amorphous 96SiO2-4BaO (mol%) / ML-r²SCAN+rVV10 (remark: a learned potential made the glass) / density ρ 2.4 g/cc
amorphous Mg48Sb45Zr7 oxide / ML-r²SCAN+rVV10 (remark: a learned potential made the glass) / density ρ 5.0 g/cc